Estimates, from a fitted model

compound | ML-estimated band gap [eV]
InSb1.92As0.08S4Cl: 1.83
Cs2Rb2HgS4KO0.5 [P2_1/c]: 2.26
Cs2NaSrTbI8: 3.86
RbPS6: 2.85
Bi0.8Ga0.2ClO: 3.15
HRhO2: 2.05
K3As0.6Sb0.4: 0.94
MnBiBrO2: 2.39
CsNdOSe [P4/nmm]: 3.24
Zn2.7Cd0.3P2: 1.24
CsSm2Ag3Se5: 1.72
Al0.82Y0.18N: 4.58
silver tetrabromomercurate: 2.62
CdLiAs: 0.60
NbCu3Se2S2: 2.27
BaLi2SiSe4: 3.21
Ge0.23Sn0.77S: 1.27
AgAl0.89In0.11S2: 3.09
silane [P2_1/c]: 9.38
S0.05Te0.95: 0.42
CuGa0.85In0.15S2: 2.26
CsSc(SO3)2: 5.46
Sr0.53Ba0.47Cu2O2: 3.07
H3MoN0.97F0.03O3: 3.73